Surrogate-model predictions

Q: What does ML-HSE06 give for a hydrogen–boron defect pair (H(i)–B(Zr)) in HfZrO4 [Pc] (alloy in an ordered configuration)?
A: The binding energy (positive if they attract) (B_Zr(+1) + H_i(+1) → B_Zr–H_i(+2)) is 0.95 eV.

Task: estimate the ML-predicted r2SCAN result for Fe(i) diffusion in LiTaO3 [R3c] (rhombohedral, q=+1).
Answer: migration barrier 1.24 eV

Task: estimate the ML-r2SCAN result for vacancy-mediated vanadium diffusion on the carbon sublattice in SiC [P63mc] (4H, q=-2).
Answer: migration barrier 4.03 eV

Q: What does surrogate r2SCAN give for Ta(i) diffusion in GaAs (q=+1)?
A: The migration barrier is 1.59 eV.

Task: estimate the estimated HSE06 result for S on O's site next to interstitial Be in monoclinic HfO2 [P21/c].
Answer: binding energy (positive if they attract) (S_O(+6) + Be_i(+2) → S_O–Be_i(+8)) -2.08 eV

Q: What does estimated HSE06 give for a cobalt–oxygen defect pair (Co(i)–O(Si)) in Si?
A: The binding energy (positive if they attract) (Fermi level at the valence band's top) is 0.29 eV.

Q: What does estimated HSE06 give for a carbon–titanium defect pair (C(i)–Ti(Ge)) in alpha-quartz GeO2 [P3121]?
A: The binding energy (positive if they attract) (between neutral defects) is 0.65 eV.

Task: estimate the surrogate HSE06 result for a lithium–strontium defect pair (Li(i)–Sr(Al)) in α-Al2O3 [R-3c].
Answer: binding energy (positive if they attract) (Sr_Al(+1) + Li_i(+1) → Sr_Al–Li_i(+2)) 0.14 eV

Task: estimate the estimated HSE06 result for a hafnium–hafnium defect pair (Hf(Cu)–Hf(Cu)) in cuprite Cu2O.
Answer: binding energy (positive if they attract) (between neutral defects) 0.98 eV

Q: What does ML-estimated HSE06 give for La on Ti's site next to interstitial K in rutile TiO2 [P42/mnm]?
A: The binding energy (positive if they attract) (La_Ti(0) + K_i(+1) → La_Ti–K_i(+1)) is 0.03 eV.

Task: estimate the ML-predicted HSE06 result for Nb on Mo's site next to interstitial K in 2H-MoS2 [P63/mmc].
Answer: binding energy (positive if they attract) (between neutral defects) 1.83 eV

Task: estimate the ML-estimated HSE06 result for a cobalt–sodium defect pair (Co(i)–Na(Ca)) in fluorite CaF2 (remark: shallow levels aren't counted).
Answer: transition level above valence band (0/-1) 7.58 eV

Task: estimate the estimated r2SCAN result for migration of the As(Se)–V(Se) pair in ZnSe (q=-1).
Answer: migration barrier 2.36 eV

Q: What does ML-predicted r2SCAN give for migration of the H(Si)–V(Si) pair in TiSi2 [Fddd] (C54)?
A: The migration barrier is 0.8 eV.

Task: estimate the surrogate HSE06 result for a sodium–magnesium defect pair (Na(i)–Mg(Si)) in alpha-quartz SiO2.
Answer: binding energy (positive if they attract) (between neutral defects) 6.93 eV

Task: estimate the ML-predicted HSE06 result for Mn on Y's site next to interstitial Ni in cubic Y2O3.
Answer: binding energy (positive if they attract) (Fermi level at the conduction band's bottom) 0.71 eV